Surrogate-model predictions

We ran estimated HSE06 on Ge on C's site next to P on C's site in 4H-SiC (remark: shallow levels aren't counted) and found that its location of ε(+2/+1) above the valence band edge is 0.09 eV.